formula & space group & case & functional & result \\
\hline
(110) Ge$_3$Rh$_4$Sn surface & Pm & - & ML-r2SCAN & WF 4.58 eV \\
Fe(SeO4)F & P-1 & (100) surface, from the bulk band edges & ML-r²SCAN+U & ionization potential (IP) 9.64 eV \\